At the ML-r²SCAN level, BaF4Sr(112) [I41/amd, tetragonal] shows a surface formation energy of 0.43 J m-2.

At the ML-r²SCAN level, the (11-22) surface of BaSnSb2S6 [P63/mmc] shows a surface formation energy of 0.22 J m-2.

At the ML-r2SCAN with HSE06 band edges level, carbon on the antimony site in Ba2O6SbY [P21/c, monoclinic] (remark: further charges may be stable) shows a (0/−1) CTL above the VBM of 1.64 eV.

According to ML-r2SCAN+U, Cr7IrO24Pr8(02-3) [P-1, triclinic] (remark: 4f levels left out) has a valence band maximum below the vacuum level of 4.75 eV.

According to ML-r2SCAN with hybrid band edges, amorphous Zr0.6Ga0.4O2 on monolayer WS2 (remark: a learned potential made the glass; this method failed a lab check) has a conduction-band offset ΔEc (barrier for electrons) of 1.20 eV.

At the ML-r2SCAN+rVV10 level, ZnFe2O4(100) [Fd-3m] on a CdZnTe2(100) [P-4m2] [zincblende (110)] substrate (remark: this method failed a lab check) shows a W_sep of 0.97 J m-2.

According to ML-r²SCAN, La2Cd3Ga4O12 [P-1] has a rigidity modulus of 40.5 GPa.

According to ML-r²SCAN, a neutral Ir vacancy in La6Ir3Rh [P21/m] (Ir-rich) has a formation enthalpy of 1.73 eV.

At the ML-r2SCAN+U level, Cr2MgO9V2 [C2/c, monoclinic] shows a bulk modulus B of 112 GPa.

At the ML-r2SCAN with HSE06 band edges level, iodine on the oxygen site in Ga5O12Sc3 [Ia-3d, cubic] (at the chemical potential limit most favorable to the defect) (remark: further charges may be stable) shows a formation energy (EF = Eg/2) of 3.52 eV.

According to ML-HSE06+SOC, the junction between Si1−xGex (x = 0.21875) and Si1−xGex (x = 0.59375) on Si0.5Ge0.5(001) (remark: this method failed a lab check) has a conduction band offset of Si0.40625Ge0.59375 with respect to Si0.78125Ge0.21875 of 0.34 eV.

At the ML-r²SCAN level, CaO4Pu(10-17) [R-3m, rhombohedral] (from the bulk band edges) shows a valence band maximum below the vacuum level of 6.00 eV.

According to ML-r2SCAN+rVV10, Al(111) [Fm-3m] on a Cu6Sn5(100) [C2/c] substrate (remark: this method failed a lab check) has a W_sep of 1.85 J m-2.

According to ML-r2SCAN with HSE06 band edges, a lanthanum antisite on the barium site in Ba3La4O9 [R-3m, rhombohedral] (remark: further charges may be stable) has a (0/−1) CTL above the VBM of 4.42 eV.

According to ML-r2SCAN+D3, amorphous As44Sb17Ga7S32 (remark: a learned potential made the glass) has an energy of formation per atom of -0.09 eV/atom.

According to ML-r²SCAN, Cu2PaRbS4 [C2/m, monoclinic] has an estimated bandgap of 0.89 eV.

At the ML-HSE06 on a learned potential's paths level, lanthanum vacancy migration in LaS6Y3 [P21/m, monoclinic] (ion charge: 3, path: the easiest) shows an E_mig of 1.54 eV.

According to ML-r²SCAN, Be6N3Sb [Ia-3, cubic] has an electronic part of the relative permittivity at the r²SCAN level of 7.57.

At the ML-r2SCAN+rVV10 level, Br3GeI3MnNa2 [R3, rhombohedral] shows an εs of 13.0.

At the ML model of the study of adsorption in HSE06+D4 (starting from r2SCAN's structures) level, the (001) surface of ZrThC2 [Immm] shows a ΔE_ads(OH) at the HSE06-D4 level of -1.29 eV.

According to an ML model of a dielectric-dependent hybrid+SOC, the junction between SrSnxTi1−xO3 (x = 0.25) and SrSnO3 on KTaO3(001) (remark: this method failed a lab check) has a valence band offset of SrSn0.25Ti0.75O3 with respect to SrSnO3 of 0.74 eV.

At the ML-r2SCAN+rVV10 level, amorphous Al-Ta-Si-O (cation ratio Al:Ta:Si = 90:6:4) (remark: a learned potential made the glass) shows a gravimetric density of 3.61 g/cm³.

According to ML-r2SCAN+rVV10 with HSE06 band edges, PtSi(100) [Pnma]/ZnS(110) [F-43m], coincidence cell 2 (remark: this method failed a lab check) has a barrier height ΦBn of 1.64 eV.

According to ML-r2SCANh, AlIn2GaTe3S3 [Cc] has a formation energy per atom of -0.71 eV/atom.

According to ML-r2SCAN+rVV10, As2CuLuMg [P3m1, trigonal] (remark: without LO-TO splitting) has a highest-frequency Γ mode without LO–TO splitting of 282 cm^-1.

At the ML-r2SCAN+rVV10 with HSE06 band edges level, an In(101) contact to 1L-MoS2 (remark: this method failed a lab check) shows a barrier height ΦBn of 0.24 eV.

At the ML-r²SCAN level, the PdSn/Si(100) contact, with Se segregated at the interface shows an interface energy of 0.71 J m-2.

At the ML-r²SCAN level, a neutral arsenic vacancy defect in niobium diarsenide (NbAs2) [P6222, hexagonal] (at the As-rich extreme) shows a formation enthalpy of 2.06 eV.

According to ML-r2SCAN+U, CoNbO6Sr2 [P4/mmm, tetragonal] (at a temperature of 300 K) has a lattice contribution to thermal conductivity in the isotopically pure limit of 6.0 W/(m·K).

At the ML-r2SCAN+rVV10 level, a Sn(101) contact to 1L-WSi2N4 shows a work of separation without relaxation of 0.29 J m-2.

At the ML-r2SCAN with HSE06 band edges level, nitrogen on the oxygen site in strontium molybdate(VI) (SrMoO4) [I41/a, tetragonal] (remark: further charges may be stable) shows a (0/−1) CTL above the VBM of 2.44 eV.

At the ML-r2SCAN+rVV10 level, I4/mmm In(101) on Fm-3m Li2S(110) (remark: this method failed a lab check) shows a W_sep of 0.44 J m-2.